Crystal	Symmetry	Case	Theory	Result
Y3BiW4O18	P-1	-	ML-r2SCAN meta-GGA	Young's modulus 126 GPa
Mg2Nb2O7	C2/c	at 300 K	ML-r2SCAN meta-GGA	thermal-conductivity-weighted median phonon group velocity 2.91 km s⁻¹